SnPtMgS<sub>4</sub> in #74 by ML-r2SCAN → mean atomic volume 21.0 Å^3/atom
Ga<sub>4</sub>ZnPd<sub>3</sub>Sr<sub>2</sub> in #115 by ML-r²SCAN+rVV10 → mean atomic volume 19.7 Å^3/atom
Au<sub>2</sub>Pd<sub>3</sub>Zn<sub>5</sub>Sc<sub>7</sub> in #38 by ML-r2SCAN → mean atomic volume 18.1 Å^3/atom
KSr7Ir4Ta4O24 in P-4 by ML-r2SCAN → mean atomic volume 12.6 Å^3/atom